# A fitted model's guesses (not calculations)

ML-r2SCAN run on α-FeSi2 on ZnO(000-1) finished: interfacial energy σ = -2.12 J/m^2
ML-r2SCAN run on AuZn on Si(110), with segregated Pt finished: interfacial energy σ = 0.28 J/m^2
ML-r2SCAN run on TiGa3/gallium nitride (10-10) interface finished: interfacial energy σ = 1.21 J/m^2
ML-r2SCAN run on calcium monosilicide/F-terminated diamond(111) interface finished: interfacial energy σ = -5.59 J/m^2
ML-r2SCAN run on iron monoaluminide/aluminum phosphide (001) interface finished: interfacial energy σ = 1.09 J/m^2
ML-r2SCAN run on gallium/4H-SiC(0001) interface finished: interfacial energy σ = 1.47 J/m^2
ML-r2SCAN run on indium triphosphide/aluminum nitride (000-1) interface finished: interfacial energy σ = 1.96 J/m^2
ML-r2SCAN run on platinum digermanide/6H-SiC(0001) interface finished: interfacial energy σ = 1.33 J/m^2
ML-r2SCAN run on V on AlGaN2(000-1) finished: interfacial energy σ = -0.58 J/m^2
ML-r2SCAN run on manganese monosilicide/diamond(110) interface finished: interfacial energy σ = 4.50 J/m^2
ML-r2SCAN run on ZrMo2/gallium arsenide (110) interface finished: interfacial energy σ = 0.18 J/m^2
ML-r2SCAN run on MgIn/gallium antimonide (001) interface finished: interfacial energy σ = 0.27 J/m^2
ML-r2SCAN run on ZrCr2 on SiGe(001) finished: interfacial energy σ = -0.19 J/m^2
ML-r2SCAN run on HfOs on CdS(10-10) finished: interfacial energy σ = 0.26 J/m^2
ML-r2SCAN run on Ni5Ga3/6H-SiC(000-1) interface finished: interfacial energy σ = 1.43 J/m^2
ML-r2SCAN run on rhodium/β-Ga2O3(100) interface finished: interfacial energy σ = 2.51 J/m^2
ML-r2SCAN run on dinickel silicide/InGaAs2(001) interface finished: interfacial energy σ = 1.45 J/m^2
ML-r2SCAN run on Nb on CdSe(10-10) finished: interfacial energy σ = 0.10 J/m^2
ML-r2SCAN run on Ta2Co/aluminum phosphide (001) interface finished: interfacial energy σ = 0.86 J/m^2
ML-r2SCAN run on cobalt distannide/indium arsenide (110) interface finished: interfacial energy σ = 0.62 J/m^2
ML-r2SCAN run on Ni2Si on c-BN(001) finished: interfacial energy σ = 4.25 J/m^2
ML-r2SCAN run on Ti3Cu4/gallium antimonide (110) interface finished: interfacial energy σ = 0.10 J/m^2
ML-r2SCAN run on Nb3Te/Ga2AsP(001) interface finished: interfacial energy σ = 0.36 J/m^2
ML-r2SCAN run on Re3B/AlGaN2(0001) interface finished: interfacial energy σ = 2.75 J/m^2